Neural-network predictions for known or invented materials (not calculations)

[ML-DFT-r2SCAN] MgZrZnSi₂ in Pbcm, orthorhombic: predicted energy band gap = 0.00 eV
[ML-DFT-r2SCAN] LiB₂C₅N in Imm2, orthorhombic: predicted energy band gap = 0.64 eV
[ML-r2SCAN+rVV10] C₅H₆MnN₈ in Fdd2, orthorhombic: predicted energy band gap = 2.29 eV
[ML-DFT-r2SCAN] LiInAsH in P4/nmm, tetragonal: predicted energy band gap = 0.86 eV
[ML-r2SCANh] PbMg₁₅Ge₈Sn₈N₃₂ in P1, triclinic: predicted energy band gap = 1.67 eV
[ML-r2SCAN+rVV10] H₂₀C₁₃N₁₃O₄ in P2/c, monoclinic: predicted energy band gap = 1.15 eV
[ML-DFT-r2SCAN] Nb₃Zr₂Fe₄N₃ in P6₃mc, hexagonal: predicted energy band gap = 0.00 eV
[ML-r2SCAN+rVV10] Li₂CoSbSe₄ in P1̄, triclinic: predicted energy band gap = 0.61 eV
[ML-r2SCAN+U] Li₂RaMnV₂O₈ in R3m, rhombohedral: predicted energy band gap = 2.69 eV
[ML-r2SCAN+U] Y2Pt2O5 in Pnma: predicted energy band gap = 1.72 eV
[ML-DFT-r2SCAN] Fe₂Ru₇O₁₈ in I4₁32, cubic: predicted energy band gap = 0.00 eV
[ML-r2SCAN+rVV10] Mg2GaSbN4 in Pmn21: predicted energy band gap = 1.83 eV
[ML-DFT-r2SCAN] Ni₁₄ScSi in Amm2, orthorhombic: predicted energy band gap = 0.00 eV
[ML-r2SCAN+rVV10] Y₅BiTe₄ in I4/mmm, tetragonal: predicted energy band gap = 0.00 eV
[ML-DFT-r2SCAN] Au₃Zn₅ in Amm2, orthorhombic: predicted energy band gap = 0.00 eV
[ML-DFT-r2SCAN] MgTi₂Ga₉Ru₂ in Immm, orthorhombic: predicted energy band gap = 0.00 eV